According to ML-r2SCAN+rVV10 with HSE06 band edges, the single-layer h-BN/Sn(100) interface (remark: this method failed a lab check) has an n-type barrier height of 2.8 eV. According to ML-r2SCAN+rVV10, InScMgS4 (space group Imma) has an effective mass of holes of 1.0 m_0. According to ML-r2SCAN with HSE06 band edges, Si on Al's site in BaSr2AlO4F (space group I4/mcm) (remark: further charges may be stable) has a charge-state transition level (0/+) referenced to the VBM of 5.5 eV. According to ML-HSE06 + spin-orbit coupling, In0.1875Al0.8125P/GaAs0.8125P0.1875 on GaAs(001) (remark: this method failed a lab check) has a conduction band offset of GaAs0.8125P0.1875 with respect to In0.1875Al0.8125P of 0.2 eV.